| compound | method | remark | work of separation W_sep [J/m2] |
|---|---|---|---|
| BaF2(111)/Bi2SiO5(110) stack | ML-r2SCAN+rVV10 | this method failed a lab check | 0.56 |